Q: What does ML-r2SCAN+rVV10 give for glassy Si<sub>19.4</sub>Al<sub>15</sub>Ca<sub>2.2</sub>O<sub>63.4</sub> (remark: a learned potential made the glass)?
A: The modulus of elasticity is 84 GPa.

Task: estimate the ML-r2SCAN+rVV10 result for amorphous La55W23Si22 oxide (remark: a learned potential made the glass).
Answer: modulus of elasticity 65 GPa

Task: estimate the ML-r2SCAN result for a-WFeYB (atomic ratio W:Fe:Y:B = 79:9:4:8) (remark: a learned potential made the glass; the modulus is about 15% above a fully relaxed glass's).
Answer: modulus of elasticity 200 GPa

Q: What does ML-r2SCAN+rVV10 give for glassy SrAs (atomic ratio Sr:As = 53:47) (remark: a learned potential made the glass)?
A: The modulus of elasticity is 34.9 GPa.